Properties predicted by machine learning for materials that may not exist:

Q: What does ML-r²SCAN give for Ba2Cu2Co2O5 (P-4b2)?
A: The high-frequency dielectric constant is 6.02.

Q: What does ML-HSE give for CsPuTe2 (R-3m)?
A: The predicted band gap Eg is 1.52 eV.

Task: estimate the ML model of a dielectric-dependent hybrid with spin–orbit coupling result for the AgNbO3/SrTiO3 heterojunction grown on KNbO3(001) (remark: this method failed a lab check).
Answer: band offset CBM(SrTiO3) − CBM(AgNbO3) 0.62 eV

Q: What does ML-HSE give for Ba8Sr4Ir9O30 (R3)?
A: The predicted band gap Eg is 0.79 eV.

Task: estimate the ML model of a dielectric-dependent hybrid with spin–orbit coupling result for the La0.5Bi0.5ScO3/KTa0.75Sb0.25O3 heterojunction grown on K0.5Ag0.5TaO3(001) (remark: this method failed a lab check).
Answer: band offset VBM(La0.5Bi0.5ScO3) − VBM(KTa0.75Sb0.25O3) 1.26 eV

Task: estimate the ML-HSE result for GaZrNbO6 (I-4).
Answer: high-frequency dielectric constant 4.83

Q: What does ML-r²SCAN+U give for Ca2Co2F9 (Cmm2) (remark: without LO-TO splitting)?
A: The ω_max(Γ) is 548 cm⁻¹.

Task: estimate the ML-r²SCAN result for cadmium orthotellurate (Cd3TeO6) (P21/c) (remark: without LO-TO splitting).
Answer: ω_max(Γ) 705 cm⁻¹